# Machine-learning estimates for real and hypothetical materials

1. Hf<sub>2</sub>S(0001) on top of ThTe(111), fit 3: ML-r2SCAN+rVV10 contact potential difference 1.53 eV
2. Ag(111) on top of TiSb<sub>2</sub>(110): ML-r2SCAN+rVV10 contact potential difference -0.21 eV
3. Al(111) on top of bcc W(110): ML-r2SCAN+rVV10 contact potential difference -0.86 eV
4. P63/mcm Zr5Al3C(10-11) on Pm-3n Nb3Ge(110): ML-r2SCAN+rVV10 contact potential difference 0.07 eV
5. Pnma Ni2Si(100) on Imma BaAg2(011): ML-r2SCAN+rVV10 contact potential difference 2.36 eV
6. Al(100) on top of CuAl<sub>2</sub>(101), fit 2: ML-r2SCAN+rVV10 contact potential difference -0.33 eV
7. SrRuO<sub>3</sub>(010) on top of TaNi<sub>2</sub>(112): ML-r2SCAN+rVV10 contact potential difference 0.35 eV
8. Pm-3m LaB6(111) on Im-3m W(110), fit 2: ML-r2SCAN+rVV10 contact potential difference -1.04 eV
9. Sn(100) on top of NbRh<sub>3</sub>(100), fit 4: ML-r2SCAN+rVV10 contact potential difference -0.60 eV
10. 1T'-MoTe<sub>2</sub>(001) on top of NiSi<sub>2</sub>(111): ML-r2SCAN+rVV10 contact potential difference 0.12 eV
11. PdTe(10-10) on top of CoPt(101): ML-r2SCAN+rVV10 contact potential difference -0.15 eV
12. hexagonal C(0001) on top of ScAl<sub>3</sub>(100): ML-r2SCAN+rVV10 contact potential difference 0.27 eV